# A fitted model's guesses for materials that may not exist (not simulated directly)

At the ML-r²SCAN level, a (113) slab of V<sub>3</sub>CrB<sub>7</sub> [#63] shows a work function Φ of 4.78 eV.
At the ML-r²SCAN level, the aluminum–gallium anti-site defect pair in Ca<sub>3</sub>Ga<sub>4</sub>Al<sub>7</sub> [#12] (charge: 0) shows a defect formation energy E<sub>form</sub> of a closely spaced antisite pair of 0.06 eV.
According to ML-r2SCAN+rVV10, the 1L PdSe<sub>2</sub>/ZrN (100) interface has an unrelaxed work of separation W<sub>sep</sub> of 3.03 J/m2.
According to ML-r²SCAN, TiRu<sub>8</sub>Pt<sub>2</sub> [#12] has a predicted E<sub>g</sub> of 0.00 eV.
According to ML-r2SCAN with HSE06 band edges, tantalum-site tungsten (W<sub>Ta</sub>) in PbInTaO<sub>5</sub> [#15] (remark: further charges may be stable) has a (+1/0) charge transition level above the VBM of 2.76 eV.
According to ML-r2SCAN with HSE06 band edges, aluminum-site scandium (Sc<sub>Al</sub>) in pyrope (Mg<sub>3</sub>Al<sub>2</sub>Si<sub>3</sub>O<sub>12</sub>) (remark: further charges may be stable) has a (+1/0) charge transition level above the VBM of 1.01 eV.
At the ML-r²SCAN level, Tb2HgO4 [C2/m] shows a formation energy per atom of -2.92 eV atom⁻¹.
At the ML-HSE level, nitrogen on the tin site (N<sub>Sn</sub>) in MgSnN<sub>2</sub> (magnesium tin nitride) [#122] (remark: further charges may be stable) shows a (+1/0) charge transition level above the VBM of 2.04 eV.
According to ML-r2SCAN with HSE06 band edges, SrVO3 on 3C-SiC(001) (remark: this method failed a lab check) has a Schottky barrier Φ<sub>n</sub> of 0.37 eV.
At the ML-r²SCAN level, Sb in Cu at 700 K shows a Gibbs free energy of grain boundary segregation of -0.72 eV.
According to ML-r2SCAN+rVV10, Ca<sub>3</sub>Mg<sub>3</sub>Cr<sub>4</sub>Se<sub>12</sub> [#40] has a predicted E<sub>g</sub> of 0.80 eV.
At the ML-r2SCAN+U level, NiGaBO<sub>4</sub> [#74] shows a formation energy per atom of -2.04 eV atom⁻¹.
At the ML-r2SCAN with HSE06 band edges level, the NiAs<sub>2</sub>/diamond (110) metal-semiconductor junction (remark: this method failed a lab check) shows a Schottky barrier Φ<sub>n</sub> of 4.08 eV.
At the ML-r²SCAN level, a (100) slab of MnNiCuZn [#216] shows a *OOH adsorption energy ΔE from r2SCAN of 2.70 eV.
According to ML-r²SCAN, Zr3TaSn2TeSe [P4/mmm] has a plasma energy of 3.36 eV.
According to ML-HSE06 with spin–orbit coupling, Mg0.125Cd0.1875Zn0.6875O/Cd0.1875Zn0.8125O on Al0.625Ga0.375N(0001) (remark: this method failed a lab check) has a hole barrier from the first layer into the second layer of -0.13 eV.
At the ML-r²SCAN level, a (11-3) slab of SrLaCaTaO<sub>6</sub> [#7] shows an E<sub>surf</sub> of 1.22 J/m2.
At the ML-r²SCAN level, a neutral titanium monovacancy (V<sub>Ti</sub>) in Pt<sub>2</sub>TiAl [#225] (Ti-rich regime) shows an E<sub>f</sub> of 1.34 eV.
At the ML-r2SCAN+rVV10 level, a (100) slab of spinel mercury thioindate (from the bulk band edges) shows an ionization potential (IP) of 6.29 eV.
At the ML-r2SCAN+rVV10 with HSE06 band edges level, the KHoS<sub>2</sub> (10-14) (R-3m)/IrP<sub>3</sub> (110) (Im-3) interface (remark: 4f levels left out) shows a hole barrier from the film into the substrate of -2.38 eV.
At the ML model of a learned potential level, amorphous Si87Mg13 oxynitride with 19% N shows a mass density of 2.48 g/cc.
At the ML-r2SCAN+rVV10 level, amorphous Ti74B26 oxide (remark: a learned potential made the glass) shows a formation energy of -3.08 eV atom⁻¹.
At the ML-r²SCAN level, Li<sub>2</sub>Cu<sub>2</sub>Si [#166] shows a K<sub>0</sub> of 77 GPa.
At the ML-HSE level, HgZnSi<sub>2</sub>As<sub>4</sub> [#82] shows an electronic dielectric constant of 11.7.
According to ML-r2SCAN+rVV10, the 1L WSe<sub>2</sub>/TaN (110) interface has an unrelaxed work of separation W<sub>sep</sub> of 1.20 J/m2.
At the ML-r²SCAN level, Zn<sub>8</sub>Mo<sub>4</sub>Pt<sub>2</sub>Rh<sub>3</sub>Au<sub>6</sub> [#156] shows a K<sub>0</sub> of 174 GPa.
According to ML-r²SCAN, a-SiO<sub>2</sub>/a-HfO<sub>2</sub> (oxide layer: 75% La + 25% Be) (remark: a learned potential made the glass; this method failed a lab check; the HfO2 is largely crystalline) has a threshold voltage shift of -0.515 V.
According to ML-r2SCAN+rVV10, Cu (110) (Fm-3m)/Cu (100) (Fm-3m) (remark: this method failed a lab check) has a work of interfacial separation of 3.42 J/m2.
At the ML-r²SCAN level, the Rh(Cd) alloy at 600 K shows a Gibbs free energy of grain boundary segregation of -0.60 eV.
At the ML-r²SCAN level, La<sub>5</sub>Zn<sub>4</sub>Ga [#123] shows a plasma energy of 3.48 eV.
At the ML-GGA-PBEsol level, LaAl<sub>4</sub>Am<sub>3</sub>O<sub>12</sub> [#5] shows a K<sub>0</sub> of 205 GPa.
According to ML-r²SCAN, BaIrLa<sub>2</sub> [#166] has a formation energy per atom of -0.48 eV atom⁻¹.